Machine-learning estimates, not calculations

beta-Ga2O3, Fe replacing a Ga atom next to a Cu_i interstitial by ML-HSE06 (remark: shallow levels aren't counted) -> thermodynamic charge transition level (+1/0) from the valence band 3.15 eV